Machine-learning estimates for known or invented materials:

When BaBeTe2O6 (space group Pnma, no. 62) (temperature: 300) is calculated with ML-r2SCAN meta-GGA, the isotopically pure average lattice thermal conductivity at 300 K (r2SCAN, BTE) is 1.18 W/(m·K).

When Zn4Rh3Fe (space group I4/mmm, no. 139) is calculated with ML-r2SCAN meta-GGA, the ω_p is 4.29 eV.

When Ti incorporated on the Nb sublattice in NbLaNaKO5 (space group P4/nmm, no. 129) is calculated with ML-r2SCAN with HSE06 band edges (remark: further charges may be stable), the ε(-/0) − E_v is 1.31 eV.

When a film of Cu3Ge(100) on SnS(100) is calculated with ML-r2SCAN+rVV10 with HSE06 band edges (remark: this method failed a lab check), the Schottky barrier height for electrons is 0.61 eV.

When LiYPtSn (space group F-43m) is calculated with ML-r2SCANh, the predicted bandgap energy is 1.23 eV.

We ran ML-r2SCAN meta-GGA on Fe at infinite dilution in body-centered cubic molybdenum and found that its impurity solution energy relative to its pure element is 0.61 eV.

When the (012) surface of InAu3Y2 (space group Fmmm, no. 69) is calculated with ML-r2SCAN meta-GGA, the work function Φ is 3.64 eV.

We ran ML-r2SCAN+rVV10 with HSE06 band edges on Te incorporated on the Bi sublattice in Bi4Au3La3 (space group I-43d, no. 220) (remark: further charges may be stable) and found that its ε(0/+) − E_v is 0.74 eV.